compound, symmetry, system, theory, remark, result
Ni5GeTi, P4/mmm, -, ML-r²SCAN, -, predicted band gap 0.00 eV
Ag(100)/Sr3P2O8(01-12) junction, -, -, ML-r²SCAN+rVV10, this method failed a lab check, work of separation 0.60 J/m²
AuGa, P21/m, "Ga–Au exchange defect, charge: 0", ML-r²SCAN, -, energy to exchange two nearby atoms 0.75 eV
bismuth(III) phosphate, I41md, -, ML-DD-r²SCANH with spin-orbit coupling, -, predicted band gap 4.24 eV
Li2BeSnSe4, I-4, V(Sn) defect, ML-r²SCAN+rVV10 with HSE06 band edges, further charges may be stable, transition level above valence band (+1/0) 1.07 eV
Ag3Au5S4, Pmma, -, ML-HSE, -, formation energy -0.12 eV per atom
SnRhPt4, Pmma, "Pt migration by the interstitial mechanism, path: the easiest", ML-r²SCAN on a learned potential's paths, -, migration barrier 0.70 eV
holmium oxybromide, P4/nmm, -, ML-DD-r²SCANH, 4f levels left out, predicted band gap 6.73 eV
Ge(110) with a NiAs overlayer, -, -, ML-r²SCAN with HSE06 band edges, this method failed a lab check, electron barrier 0.55 eV
scandium oxysulfide, P63/mmc, "neutral V(S) defect, S-rich", ML-r²SCAN, -, formation energy 4.55 eV
tungsten, -, Ag in dilute solid solution, ML-r²SCAN, -, heat of solution from its element 2.68 eV
AsCeSbS6, P-31c, "neutral V(S) defect, S-rich", ML-r²SCAN+U, -, formation energy 0.43 eV
"amorphous SiO2/HfO2 with a mixed-oxide dipole layer (75% Li, 25% In)", -, -, ML-r²SCAN, a learned potential made the glass; this method failed a lab check; the HfO2 is largely crystalline, threshold shift -0.760 V
C9H18N4O6, I4mm, -, ML-GW (G₀W₀@HSE06), -, predicted band gap 7.96 eV
ScAl2In7CO13, P-1, F(O) defect, ML-r²SCAN with HSE06 band edges, further charges may be stable, transition level above valence band (+1/0) 2.55 eV
amorphous S16Se84, -, -, ML-HSE, a learned potential made the glass, predicted gap without tail states 2.33 eV